Estimates, from a fitted model

Columns: ML-estimated highest zone-centre phonon frequency [cm⁻¹]; ML-estimated Debye θ [K]; ML-estimated H_V [GPa]; ML-estimated bulk modulus [gigapascals]; ML-estimated atomic volume [Å³]
AgH2AuC5N6 3344 168 1.37 15 14.79
Eu2NiS4 337 267 3.09 71 20.3
CdFeBrO5 810 289 3.45 51 14.62
Cs2Na2O6 929 229 1.73 29 18.10
Lu0.03TaCr0.12S2 439 293 5.9 90 18.60
CsBa2Al2Sn2H3 1067 229 2.43 30 26.6
PrRhC 810 277 5.3 140 17.36
BaY2SrO5 [Immm] 623 404 6.9 110 15.99
Nb0.8Ta0.2Ge0.97 318 393 7.5 170 16.61
Ag2ZnSnO4 672 253 4.12 110 14.12
Zn(In19O29)2 663 417 8.7 180 12.86
Er0.9Y0.1 136 188 0.59 44 30.7
Sr2Fe0.1Ni0.9Te0.91O6 754 396 7.5 140 12.31
AsNO 999 344 5.2 39 14.89
NiNbS3 429 296 4.37 52 17.26
Rb4HgP2 339 144 1.05 18 39.1
BrO 718 139 0.75 9 22.1
BaB3.95Sc0.05O7 1511 439 6.9 54 11.14
Al15Si5Bi3O37 1060 618 11.2 160 10.54
Sb4Tl2O9 766 249 4.08 47 16.42
ScVTe4 285 183 1.70 32 26.9
Ta0.9Ge0.1As 290 356 7.1 170 17.41
Sb4Ir3S4 373 323 8.9 130 19.46
Tl6I4O 281 92.6 0.51 17 35.0